Estimates for ideal, clean interfaces

| compound | functional | remark | work of separation [J/m²] |
|---|---|---|---|
| tetragonal W2B(211) grown on SiC(110) [F-43m] | surrogate r²SCAN+rVV10 | this method failed a lab check: work of separation | 4.04 |
| orthorhombic AgCuS(010) grown on double perovskite Ca3WO6(001) | surrogate r²SCAN+rVV10 | - | 0.86 |
| cubic GaN(100) grown on tetragonal Ba2PbO4(110) | surrogate r²SCAN+rVV10 | - | 2.7 |
| cubic YPt3(111) grown on α-GaF3(0001) | surrogate r²SCAN+rVV10 | this method failed a lab check: work of separation | 2.68 |
| Fd-3m LiGa(111) on Fm-3m InTe(111) | surrogate r²SCAN+rVV10 | - | 1.2 |
| trigonal TiSe2(0001) grown on TiSi2(010) [Cmcm] | surrogate r²SCAN+rVV10 | - | 1.56 |
| orthorhombic Ag2BaSnSe4(001) grown on zinc-blende BN(110) | surrogate r²SCAN+rVV10 | - | 0.46 |
| cubic GaAs(110) grown on cubic MgTe2(110) | surrogate r²SCAN+rVV10 | - | 0.77 |
| hexagonal Na3Sb(0001) grown on tetragonal CdAs2(100) | surrogate r²SCAN+rVV10 | - | 1.04 |
| body-centered cubic K(100) grown on orthorhombic ScGe2(010) | surrogate r²SCAN+rVV10 | - | 1.16 |
| orthorhombic SrCO3(100) grown on corundum-type Cr2O3(0001) | surrogate r²SCAN+rVV10 | - | 1.11 |
| tetragonal CuGaS2(110) grown on rhombohedral RbHoO2(10-14) | surrogate r²SCAN+rVV10 | - | 0.64 |
| Fm-3m Ir(110) on C2/c BiO2(100) | surrogate r²SCAN+rVV10 | this method failed a lab check: work of separation | 2.25 |
| ZnTiO3(10−14) (ilmenite structure)–Sn(100) interface | surrogate r²SCAN+rVV10 | this method failed a lab check: a work of adhesion's change between two substrates | 0.53 |
| cubic ScAl3(110) grown on hexagonal TiB2(10-12) | surrogate r²SCAN+rVV10 | - | 3.35 |
| P4/nmm HfSiS(001) on Pa-3 FeS2(100) | surrogate r²SCAN+rVV10 | this method failed a lab check: work of separation | 0.38 |
| Pt3Sn(111) on Ta-ended TaN(0001) (ε-TaN structure) | surrogate r²SCAN+rVV10 | this method has passed no lab check, and failed one on pairs that react | 5.37 |
| Cmcm CaTi2O4(001) on Im-3m V(110) | surrogate r²SCAN+rVV10 | - | 3.06 |
| hexagonal TaB2(0001) grown on tetragonal Pt3Ge(101) | surrogate r²SCAN+rVV10 | - | 5.24 |
| orthorhombic perovskite SrNbO3(010) grown on trigonal SrMg2Bi2(0001) | surrogate r²SCAN+rVV10 | this method failed a lab check: work of separation | 1.33 |
| F-43m GaAs(100) on I4/mmm Ba2ZrO4(001) | surrogate r²SCAN+rVV10 | - | 1.07 |
| MgCu2-type ScNi2(100) grown on cubic MgAg(110) | surrogate r²SCAN+rVV10 | - | 2.68 |
| tetragonal CoPt(001) grown on trigonal BaZnO2(01-12) | surrogate r²SCAN+rVV10 | this method failed a lab check: work of separation | 1.82 |
| cubic HfC(100) grown on rhombohedral YOF(0001) | surrogate r²SCAN+rVV10 | this method failed a lab check: work of separation | 0.92 |